Estimates, from a fitted model

Columns: ML-estimated volume per atom [Å^3]; ML-estimated T_m [kelvins]; ML-estimated Debye temperature [kelvins]; ML-estimated indentation hardness [GPa]; ML-estimated rigidity modulus [GPa]
BaBe2GaO3F3 | 11.93, 1522, 437, 6.1, 47
BaVSi4H8O15 | 10.69, 946, 464, 5.1, 32
SrCaBO3F | 13.87, 1842, 427, 5.5, 35
BaNd2O4 (Pnma) | 16.97, 2275, 348, 6.1, 51
Sr2Ni0.38Zn0.62TeO6 | 12.60, 1765, 389, 7.1, 50
Na2MnP4H6O16 | 10.72, 781, 440, 3.42, 24
CeSn5 | 26.9, 993, 199, 1.07, 25
Sr5Eu8Ni4O21 | 13.45, 1993, 369, 8.0, 61
CsEuSe2 (R-3m) | 33.3, 1403, 163, 1.27, 16
KGdH2S2O9 | 12.39, 909, 359, 2.53, 22
KFeB5O9 | 10.74, 1179, 547, 8.5, 39
NaErP2Se6 | 24.9, 1061, 184, 1.87, 14
ReH7Ge3S2O | 14.29, 538, 215, 1.76, 10
C4H2SAs | 14.36, 489, 200, 1.99, 5.1
YPdSn | 21.6, 1752, 271, 4.13, 46
Cs4Sm3HoS8 | 29.8, 1807, 235, 2.05, 26
Rb4W21Se24 | 23.1, 1526, 165, 2.81, 20
BaSn(BO3)2 | 12.63, 1747, 410, 5.3, 43
Fe4Br6ON12 (I-43m) | 21.0, 619, 187, 1.86, 9
Sr2MnO3 (Cc) | 15.18, 1929, 405, 5.5, 54
K3FeP2O8 (P-3) | 14.12, 1194, 414, 4.10, 29
Cu9O2 (P2_1/m) | 12.10, 1250, 278, 2.56, 35
MgSnS2 (P2_1/c) | 22.0, 1178, 289, 1.66, 25
Ca6Na2Ta2P2O17 | 12.97, 1851, 459, 6.3, 48